RbPdS (C2/m); ML-r²SCAN+rVV10; λ_dip (reflectance) 566 nm
Ir2Ru5SnSi2 (P4/mbm); ML-DFT (r2SCAN); λ_dip (reflectance) 518 nm
Ca₃Mg₂In₉ (Immm); ML-DFT (r2SCAN); λ_dip (reflectance) 651 nm
TiAl₆VSiAg₄ (F4̄3m); ML-DFT (r2SCAN); λ_dip (reflectance) 508 nm
SrAl₂ (P6/mmm); ML-DFT (r2SCAN); λ_dip (reflectance) 519 nm
SrPdPtGe₂ (I4̄m2); ML-DFT (r2SCAN); λ_dip (reflectance) 482 nm
PrGa2Zn2 (I4/mmm); ML-DFT (r2SCAN); λ_dip (reflectance) 504 nm
SbMoO₂ (R3̄m); ML-DFT (r2SCAN); λ_dip (reflectance) 541 nm
CaNdZnIn2Au6 (Fmmm); ML-DFT (r2SCAN); λ_dip (reflectance) 529 nm
SrMgCu4Sn2 (R-3m); ML-DFT (r2SCAN); λ_dip (reflectance) 475 nm
CaAg₂Au₂ (I4/mmm); ML-DFT (r2SCAN); λ_dip (reflectance) 613 nm
Ni2CoLi (P4/mmm); ML-DFT (r2SCAN); λ_dip (reflectance) 504 nm